Machine-learning estimates for materials that may not exist.

With ML-r2SCAN, we obtain for Os₃Mn (Pm3̄m, #221) a zero point energy of 30 meV/atom.
With ML-r2SCAN+rVV10, we obtain for C₁₁H₁₁IN₄O (P1̄, #2) a hole density of states mass of 8 m_e.